Estimates for ideal, clean interfaces

Fm$\bar{3}$m Al(111)/P$\bar{3}$m1 BaMg$_{2}$Bi$_{2}$(0001) interface; ML-r2SCAN+rVV10 (remark: this method failed a lab check: work of separation); W$_{sep}$ 0.85 J/m^2
Rh(111) on BeO(10−10) (wurtzite structure); ML-r2SCAN+rVV10 (remark: this method failed a lab check: a work of adhesion's change between two substrates); W$_{sep}$ 0.95 J/m^2
C2/m Nb6C5(021) on Im-3m Fe(110); ML-r2SCAN+rVV10; W$_{sep}$ 3.17 J/m^2
Pm$\bar{3}$m K$_{3}$OI(100)/Fm$\bar{3}$m PbF$_{2}$(111) interface; ML-r2SCAN+rVV10; W$_{sep}$ 1.06 J/m^2
Pm$\bar{3}$n Nb$_{3}$Te(110)/F$\bar{4}$3m InSb(110) interface; ML-r2SCAN+rVV10 (remark: this method failed a lab check: work of separation); W$_{sep}$ 2.87 J/m^2
P6$_{4}$22 TaSi$_{2}$(10$\bar{1}$0)/Immm LiC(101) interface; ML-r2SCAN+rVV10 (remark: this method failed a lab check: work of separation); W$_{sep}$ 1.43 J/m^2
P6$_{3}$/mmc Pt$_{2}$Si$_{3}$(0001)/Pm$\bar{3}$m PdCu$_{3}$(111) interface; ML-r2SCAN+rVV10; W$_{sep}$ 2.98 J/m^2
R-3m B13C2(01-12) on Fm-3m Pd(111); ML-r2SCAN+rVV10; W$_{sep}$ 4.24 J/m^2
Fm$\bar{3}$m TaN(100)/I222 Ag$_{2}$BaSnS$_{4}$(001) interface; ML-r2SCAN+rVV10 (remark: this method failed a lab check: work of separation); W$_{sep}$ 1.2 J/m^2
P4$_{2}$/mnm TaO$_{2}$(110)/P4/nmm PaAs$_{2}$(001) interface; ML-r2SCAN+rVV10; W$_{sep}$ 1.17 J/m^2
Pnma PdGe(011)/Fm$\bar{3}$m PaN(111) interface; ML-r2SCAN+rVV10; W$_{sep}$ 3.48 J/m^2
Cmcm YSi(010) on I-42m Cu2ZnSiTe4(110); ML-r2SCAN+rVV10 (remark: this method failed a lab check: work of separation); W$_{sep}$ 1.65 J/m^2
Fm-3m SrTe(100) on Pmc21 ScAlN2(110) [wurtzite (10-10)]; ML-r2SCAN+rVV10; W$_{sep}$ 1.4 J/m^2
CoAl(110) in contact with CuAl2-structured Ni$_{2}$B(112); ML-r2SCAN+rVV10 (remark: this method has passed no lab check, and failed one on pairs that react); W$_{sep}$ 3.97 J/m^2
Au(111) in contact with wolframite-structured MgWO$_{4}$($\bar{1}$11); ML-r2SCAN+rVV10 (remark: this method failed a lab check: a work of adhesion's change between two substrates); W$_{sep}$ 0.5 J/m^2
Fm$\bar{3}$m Pt(111)/R$\bar{3}$m KLaTe$_{2}$(10$\bar{1}$4) interface; ML-r2SCAN+rVV10 (remark: this method failed a lab check: work of separation); W$_{sep}$ 1.63 J/m^2
I4/mmm CaO$_{2}$(001)/F$\bar{4}$3m ScPdSb(100) interface; ML-r2SCAN+rVV10; W$_{sep}$ 0.72 J/m^2
R$\bar{3}$m SrCN$_{2}$(11$\bar{2}$0)/P$\bar{3}$m1 HfSe$_{2}$(0001) interface; ML-r2SCAN+rVV10; W$_{sep}$ 0.39 J/m^2
K(110) on TiSi(110) (FeB structure); ML-r2SCAN+rVV10 (remark: this method has passed no lab check, and failed one on pairs that react); W$_{sep}$ 0.94 J/m^2
P4mm BaTiO3(110) on R-3m NaLuS2(10-14); ML-r2SCAN+rVV10; W$_{sep}$ 0.83 J/m^2
R32 Ni$_{3}$Se$_{2}$(10$\bar{1}$1)/Pnma Ir$_{3}$Si$_{4}$(100) interface; ML-r2SCAN+rVV10; W$_{sep}$ 1.79 J/m^2
Fm$\bar{3}$m Au(111)/C2/c Ta$_{6}$S(10$\bar{1}$) interface; ML-r2SCAN+rVV10; W$_{sep}$ 3.37 J/m^2
Fm$\bar{3}$m PaN(111)/Pnma SrV$_{2}$O$_{6}$(100) interface; ML-r2SCAN+rVV10 (remark: this method failed a lab check: work of separation); W$_{sep}$ 2.72 J/m^2
Immm V$_{3}$B$_{4}$(001)/I4$_{1}$md NbP(101) interface; ML-r2SCAN+rVV10; W$_{sep}$ 4.08 J/m^2
Pm$\bar{3}$m LaCd(111)/Im$\bar{3}$m V(110) interface; ML-r2SCAN+rVV10; W$_{sep}$ 2.64 J/m^2
Pm$\bar{3}$m YAg(100)/I4/mmm Ba$_{2}$SnO$_{4}$(001) interface; ML-r2SCAN+rVV10 (remark: this method failed a lab check: work of separation); W$_{sep}$ 1.52 J/m^2
Fm-3m Ac(111) on P6/mmm ZrB2(10-11); ML-r2SCAN+rVV10; W$_{sep}$ 2.31 J/m^2
Pm$\bar{3}$m LiTl(100)/P4$_{1}$32 Ta$_{3}$Al$_{2}$C(100) interface; ML-r2SCAN+rVV10; W$_{sep}$ 2.15 J/m^2
F$\bar{4}$3m AlSb(100)/I4/mmm Sr$_{3}$Ti$_{2}$O$_{7}$(001) interface; ML-r2SCAN+rVV10; W$_{sep}$ 1.08 J/m^2
Fd$\bar{3}$m LaRu$_{2}$(110)/Fd$\bar{3}$m ZrMo$_{2}$(110) interface; ML-r2SCAN+rVV10; W$_{sep}$ 5.39 J/m^2
P63/mmc GaSe(0001) on Fdd2 PdF4(110); ML-r2SCAN+rVV10; W$_{sep}$ 0.55 J/m^2
I4/mmm La$_{2}$O$_{2}$Te(103)/Cmcm BaCu$_{4}$S$_{3}$(011) interface; ML-r2SCAN+rVV10; W$_{sep}$ 1.1 J/m^2